Estimates for ideal, clean interfaces

- hexagonal MnAs(10-11)/rhombohedral SbI3(0001): ML-predicted r²SCAN+rVV10 (remark: this method failed a lab check: work of separation) interfacial work of separation 0.6 J/m^2
- hexagonal WC(10-10)/hexagonal Y5Ge3(0001): ML-predicted r²SCAN+rVV10 interfacial work of separation 2.9 J/m^2
- C15 PrPt2(100)/B1 NdTe(100): ML-predicted r²SCAN+rVV10 interfacial work of separation 1.8 J/m^2
- TiN(001) on La2O3(0001) (A-type sesquioxide structure): ML-predicted r²SCAN+rVV10 (remark: this method failed a lab check: a work of adhesion's change between two substrates) interfacial work of separation 1 J/m^2
- orthorhombic BaAg2(011)/hexagonal Mg(10-11): ML-predicted r²SCAN+rVV10 interfacial work of separation 1.3 J/m^2
- P4/mmm TiAl(101) on R-3c Ni3C(01-12): ML-predicted r²SCAN+rVV10 interfacial work of separation 4.5 J/m^2
- α-Tl(0001)/monoclinic Zn2V2O7(110): ML-predicted r²SCAN+rVV10 (remark: this method failed a lab check: work of separation) interfacial work of separation 0.5 J/m^2
- P-4m2 AlInP2(100) [zincblende (110)] on P21/m TiS3(10-1): ML-predicted r²SCAN+rVV10 interfacial work of separation 0.3 J/m^2